ML estimates for materials that may not exist (not calculations).

Task: estimate the ML-r²SCAN+rVV10 result for Rh(001) on TaN(110) (rock salt structure) (remark: this method failed a lab check).
Answer: work of separation (WoS) 5.00 J/m²

Q: What does ML-r²SCAN+rVV10 give for the TiC(110)–Mo(110) interface (remark: this method failed a lab check)?
A: The work of separation (WoS) is 5.43 J/m².

Task: estimate the ML-r²SCAN+rVV10 result for the AlPO4(10−12)–K(110) interface (remark: this method failed a lab check).
Answer: work of separation (WoS) 0.52 J/m²

Q: What does ML-r²SCAN+rVV10 give for Y(0001) on Ga-ended Ti2GaC(0001) (211 MAX structure) (remark: this method failed a lab check)?
A: The work of separation (WoS) is 3.06 J/m².

Task: estimate the ML-r²SCAN+rVV10 result for the Ti2N(110)–Ir(111) interface (remark: this method failed a lab check).
Answer: work of separation (WoS) 4.62 J/m²

Q: What does ML-r²SCAN+rVV10 give for the YTaO4(010)–Pd(001) interface (remark: this method failed a lab check)?
A: The work of separation (WoS) is 0.89 J/m².

Q: What does ML-r²SCAN+rVV10 give for La(111) on CaMoO4(001) (scheelite structure) (remark: this method failed a lab check)?
A: The work of separation (WoS) is 1.89 J/m².

Task: estimate the ML-r²SCAN+rVV10 result for the baddeleyite-type ZrO2(111)–Bi(0001) interface (remark: this method failed a lab check).
Answer: work of separation (WoS) 0.35 J/m²

Q: What does ML-r²SCAN+rVV10 give for the NbB(111)–Bi(0001) interface (remark: this method failed a lab check)?
A: The work of separation (WoS) is 1.32 J/m².

Task: estimate the ML-r²SCAN+rVV10 result for Ni(111) on VB(111) (CrB structure) (remark: this method failed a lab check).
Answer: work of separation (WoS) 4.89 J/m²

Q: What does ML-r²SCAN+rVV10 give for Cr(110) on CaO(001) (rock salt structure) (remark: this method failed a lab check)?
A: The work of separation (WoS) is 1.06 J/m².

Task: estimate the ML-r²SCAN+rVV10 result for Ir(111) on Nb2C(01−12) (anti-CdI2 structure) (remark: this method failed a lab check).
Answer: work of separation (WoS) 4.49 J/m²

Q: What does ML-r²SCAN+rVV10 give for the anatase-type TiO2(001)–Al3Sc(111) interface (remark: this method failed a lab check)?
A: The work of separation (WoS) is 1.48 J/m².

Q: What does ML-r²SCAN+rVV10 give for Pd(111) on MoO2(−101) (tugarinovite structure) (remark: this method failed a lab check)?
A: The work of separation (WoS) is 1.37 J/m².

Q: What does ML-r²SCAN+rVV10 give for the CaTiO3(001)–Pt3Sn(111) interface (remark: this method failed a lab check)?
A: The work of separation (WoS) is 0.90 J/m².

Q: What does ML-r²SCAN+rVV10 give for the Zr-terminated CaZrO3(010)–La(001) interface (remark: this method failed a lab check)?
A: The work of separation (WoS) is 1.80 J/m².